# Machine-learning estimates for materials that may not exist (not calculations)

Compound	Space group	Method	Remark	Result
As32S53Ga15 glass	-	ML-r²SCAN with HSE06's shift	a learned potential made the glass; this method failed a lab check	estimated Tauc gap 1.8 eV
Ba2SrGe	Cmcm	ML-r²SCAN	-	phonon-limited resistivity at 300 K 141 μΩ cm
η-W6Co6C(211) surface	-	ML-r²SCAN	-	work function 4.5 eV
BiCrSe2	P21/m	ML-r²SCAN+rVV10	-	shear modulus 20 GPa
MgGeZn2S4	#121	an ML model of an optimally tuned hybrid with spin-orbit coupling	-	estimated band gap 2.5 eV
C17H16O4S	#5	ML-r²SCAN+rVV10	-	electron effective mass 7 electron masses
CaZrO3/KTa0.25Nb0.75O3 on K0.5Ag0.5NbO3(001)	-	an ML model of a dielectric-dependent hybrid + spin-orbit coupling	this method failed a lab check	electron barrier from the first layer into the second -2.8 eV
InZn14Rh	P213	ML-r²SCAN	-	plasma frequency 4.5 eV